compound  theory  Ec(film) - Ec(substrate) [eV]
BeF2(10-10) [P3_121]/CaMg2N2(0001) [P-3m1] heterojunction  ML-r2SCAN+rVV10 with HSE06 band edges  0.9
P-3m1 Ba5Ta4O15(0001) on P42/nmc ZrO2(100)  ML-r2SCAN+rVV10 with HSE06 band edges  -1.8
Lu2Ti2O7(100) [Fd-3m]/La2SiO5(100) [P2_1/c] heterojunction  ML-r2SCAN+rVV10 with HSE06 band edges  -1.8
HgI2(001) [P4_2/nmc]/HfPdSn(110) [F-43m] heterojunction  ML-r2SCAN+rVV10 with HSE06 band edges  0.0
Imma Ca3GeO(121) on I-42m Ag2ZnSnS4(001)  ML-r2SCAN+rVV10 with HSE06 band edges  0.8
CaZrO3(010) [Pnma]/SrH2(100) [Pnma] heterojunction  ML-r2SCAN+rVV10 with HSE06 band edges  -0.1
P-4m2 Si3Ge(110) [diamond structure (100)] on I-42d AgGaS2(103)  ML-r2SCAN+rVV10 with HSE06 band edges  -0.4
CaMg2As2(10-11) [P-3m1]/CdCl2(0001) [R-3m] heterojunction  ML-r2SCAN+rVV10 with HSE06 band edges  1.6